Approximate values: calculated results with some random noise added.

Within approximate r²SCAN, the Eb (Va_O²⁺ + Va_Zn⁻ -> (Va_O-Va_Zn)⁺, energy released on pairing) for a vacancy of O next to a vacancy of Zn in wurtzite ZnO (P63mc) comes to about 1.5 eV.
Note on N in place of As at the interface of In0.5Al0.5As on In0.5Ga0.5As(001) (1.44×10¹⁴ per cm²): energy difference ΔE (As site in the 2nd In₀.₅Al₀.₅As atomic plane minus main interfacial site) with approximate HSE06 is about 0.00 eV.
Using approximate r2SCAN (VASP, relaxed), we find that the segregation energy with respect to a bulk site for the phosphorus impurity in a cavity of the amorphous Ni₀.₅₀Si₀.₅₀ overlayer at its contact with the silicon substrate (site 2, neighbouring 1 Ni and 6 Si, sample 3) is -0.36 eV.
Density functional theory with approximate r2SCAN+rVV10 with HSE06 band edges puts the barrier height for holes going from SiC to NiF₂ for F-43m SiC(110) on P42/mnm NiF2(110) at 2.91 eV.
Method: approximate HSE06; property: Eb (La_Hf⁻ + Y_Hf⁻ -> (La_Hf-Y_Hf)²⁻, energy released on pairing); structure: Y_Hf–La_Hf in monoclinic HZO (Pc, #7, atomically ordered alloy); value: -0.37 eV.
